Rough figures, taken from calculations and perturbed at random.

With exchange and correlation described by approximate HSE06, the migration barrier (along [0 0 1]) for Mo migration by the interstitial mechanism in Al2O3 (R-3c, corundum, charge +2, unpaired electrons: 2) (remark: 1 of the search's elastic bands or relaxations gave no result, which could hide a lower path) is 3.83 eV.
According to approximate HSE06, the metastable transition level below conduction band (+1/0) for the complex formed by beryllium at the gallium position and cadmium at the gallium position (Be_Ga–Cd_Ga) in wurtzite GaN (P63mc) (remark: the host may rearrange around Be_Ga–Cd_Ga(+1)) equals 3.0 eV.
Our approximate r2SCAN estimate of the segregation energy at the deepest site for zirconium in iridium at 750 K is -0.93 eV.
For an YOI/GaSe van der Waals heterostructure (remark: this method failed a lab check: barrier for holes), the hole barrier from the lower sheet into the upper expected from approximate r²SCAN+rVV10 with HSE06 band edges is 0.7 eV.
The approximate r2SCAN prediction for the migration barrier (in all three dimensions) of Re migration by the vacancy mechanism in Rh (Fm-3m, fcc, on Rh's site, paired with a vacancy of Rh) is about 2.73 eV.
Density functional theory with approximate HSE06 + spin-orbit coupling puts the electron barrier from the first layer into the second for the GaP/GaP0.625As0.375 heterojunction, strained to GaP (001) at about 0.1 eV.
Question: For In in place of Ge or Si at the interface of Si0.5Ge0.5 on Si(001) (0.84×10¹⁴ per cm²) (remark: the alloy is an ordered stand-in), what is the segregation energy (from the interior of Si0.5Ge0.5) in approximate r2SCAN? Answer: 0.06 eV.
For a system consisting of the complex formed by a vacant beryllium site and a vacant beryllium site (Vac_Be–Vac_Be) in wurtzite BeO (P63mc) (remark: v_Be–v_Be(+2) can rearrange into a lower defect; v_Be–v_Be(+1) can rearrange into a lower defect; the host may rearrange around v_Be–v_Be(+1); v_Be–v_Be can rearrange into a lower defect), the approximate HSE06 transition level above valence band (+2/+1) is 0.4 eV.
We report the approximate r²SCAN+rVV10 with HSE06 band edges hole barrier from the lower sheet into the upper for a WTeSe/MgAl2Se4 van der Waals heterostructure (remark: this method failed a lab check: barrier for holes) as 0.1 eV.
Q: What is the approximate r2SCAN solute-vacancy binding energy (positive if they attract) for vacancy-mediated tungsten diffusion on the silver sublattice in cubic Ag (Fm-3m, fcc) (remark: The lowest form has the vacancy as far from the guest as the definition allows, so they may repel, and be kept together only by the definition)? A: 0.03 eV.
In the approximate HSE06 description of diffusion of interstitial copper in tetragonal InGaAs2 (P-4m2, ordered zinc-blende, q = +1) (remark: The lowest form's or the saddle's largest moves, in the smaller cell and then in HSE06, add up to over 0.8 Å, so HSE06's value is less sure), the migration barrier (within the (0 0 1) plane) is 0.6 eV.
Within approximate r²SCAN+rVV10 with HSE06 band edges, the hole barrier from the lower sheet into the upper for a W0.5Mo0.5Se2/BiITe van der Waals heterostructure (remark: this method failed a lab check: barrier for holes) comes to about -0.40 eV.
Estimated hole barrier from the lower sheet into the upper for a GaSe/PdSe2 van der Waals heterostructure (remark: this method failed a lab check: barrier for holes) (approximate r²SCAN+rVV10 with HSE06 band edges): 0.46 eV.
